orthorhombic TaLa3S6 (Cmc21, no. 36); ML-r²SCAN+rVV10 (remark: without LO-TO splitting); highest phonon wavenumber at q = 0 (without LO–TO splitting): 364 cm-1
rhombohedral CeTlTe2 (R-3m, no. 166); ML-DFT (r2SCAN); bulk modulus B_0: 30 GPa
In dissolved in Al at 400 K; ML-DFT (r2SCAN); grain boundary segregation free energy: -0.5 eV
1T-TaS2/monolayer bismuth oxyiodide contact; ML-r²SCAN+rVV10 with HSE06 band edges (remark: this method failed a lab check); E_c − E_F at the interface: 0.4 eV